crystal & symmetry & system & method & remark & result \\
\hline
AlN(10$\bar{1}$0) [P6$_3$mc]/ZnSiN$_2$(100) [Pna2$_1$] junction, coincidence cell 2 & - & - & ML-r²SCAN+rVV10 with HSE06 band edges & - & VBM of AlN relative to ZnSiN$_2$ -0.4 eV \\
BP(001) covered by HfB$_2$ & - & - & ML-r²SCAN & - & interface energy E$_{int}$ 2.5 J/m2 \\
Y12Ti2MnNi16Ir8 & I4/mmm & - & ML-r²SCAN & - & compression modulus 135 GPa \\
CuAu$_3$(100) [Pm$\bar{3}$m] on an Au$_2$O$_3$(010) [Fdd2] substrate & - & - & ML-r²SCAN+rVV10 with HSE06 band edges & this method failed a lab check & Φ$_{Bn}$ 1.4 eV \\
KNb$_{0.75}$Sb$_{0.25}$O$_3$/LaAl$_{0.5}$Lu$_{0.5}$O$_3$ heterojunction on LaScO$_3$(001) & - & - & an ML model of a dielectric-dependent hybrid+SOC & this method failed a lab check & CBM of LaAl$_{0.5}$Lu$_{0.5}$O$_3$ relative to KNb$_{0.75}$Sb$_{0.25}$O$_3$ 3.7 eV \\
monolayer GaTe on TaN(100) & - & - & ML-r²SCAN+rVV10 with HSE06 band edges & this method failed a lab check & Φ$_{Bn}$ 0.5 eV \\
Li$_{11}$Hf$_3$H$_4$Pb$_3$F$_{25}$ & Cm, #8 & - & ML-r²SCAN & - & electron effective mass m* 2.5 m_0 \\
ErFe2In2C & No. 123 & - & ML-r²SCAN & 4f levels left out & estimated E$_{gap}$ 0.0 eV \\
SrBaLi$_2$AsP & P3m1, #156 & - & ML-r²SCAN & - & electron effective mass m* 0.5 m_0 \\
film of Zr$_{0.8}$Y$_{0.2}$O$_{1.9}$ on InGaAs$_2$ & - & - & ML-r²SCAN with hybrid band edges & a learned potential made the glass; this method failed a lab check & conduction band offset (Zr$_{0.8}$Y$_{0.2}$O$_{1.9}$ minus InGaAs$_2$) 2.4 eV \\
Fr2TlYCl6 & Fm-3m & - & ML-r²SCAN+rVV10 & - & valence-band hole effective mass 0.8 m_0 \\
CdSiSbP & I2$_1$2$_1$2$_1$, #24 & vacant Si site & ML-r²SCAN with HSE06 band edges & further charges may be stable & (+1/0) CTL above the VBM 0.3 eV \\
a-Co$_{0.66}$Al$_{0.26}$Ge$_{0.08}$ & - & - & ML-r²SCAN & a learned potential made the glass & gravimetric density 7.2 g cm⁻³ \\
NdCaSrSbO$_6$ & R$\bar{3}$, #148 & - & ML-r²SCANh & without LO-TO splitting & highest phonon wavenumber at q = 0 (without LO–TO splitting) 705 cm-1 \\
RuO$_2$(110)/1L-BiOBr junction & - & - & ML-r²SCAN+rVV10 & - & unrelaxed separation energy per unit area 0.4 J/m2 \\
Pt(110)/1L-MoSi$_2$N$_4$ junction & - & - & ML-r²SCAN+rVV10 with HSE06 band edges & this method failed a lab check & Φ$_{Bn}$ 0.5 eV \\